Properties predicted by machine learning for materials that may not exist:

At the ML-r2SCAN level, tetragonal Ni₂NbHfSi₄(1 0 2) [P4mm] shows a surface energy of 2.1 J/m². According to ML-r²SCAN+D3, amorphous S₇₁As₂₁Se₈ (remark: a learned potential made the glass) has a predicted gap without tail states of 2.1 eV. According to ML-r2SCAN, cubic Ta₄OAu₃ [Pm3̄m] has a shear modulus of 70 GPa. According to ML-r2SCAN, monoclinic VNaTeS₅ [P2₁/c] has a mean electron effective mass of 4 electron masses. According to ML-PBEsol + spin-orbit coupling, Nb12Cd2TeSe16 [Pmmm] has a resistivity at 300 K of 204 μΩ cm. At the ML-r2SCAN level, monoclinic Ga₃IrY₃ [C2/m] shows a shear modulus of 45 GPa. At the ML-r2SCAN level, BeAl2GeN4 [Pc] shows a predicted band gap of 4.6 eV. According to ML-r²SCAN with hybrid band edges, a-Zr₀.₇Al₀.₃O₁.₃₅N₀.₃₄/4H-SiC (remark: a learned potential made the glass; this method failed a lab check) has an electron barrier of 0.1 eV. At the ML-r²SCAN+rVV10 level, CsNaSr2CdSiS6 [P1] shows a hole mass of 3.2 m_e. At the ML-r2SCAN level, tetragonal Zn₂AgRu [P4/mmm] shows a formation energy of -0.1 eV per atom. At the ML model of the study of adsorption in HSE06+D4 (starting from r²SCAN's structures) level, tetragonal Sr₃SnZr₄(4 1 1) [I4/mcm] shows an adsorption energy of H by HSE06+D4 of -1.2 eV. At the ML-r²SCAN+rVV10 level, orthorhombic AlKGeSe₄ [I222] shows a formation energy of -0.9 eV per atom.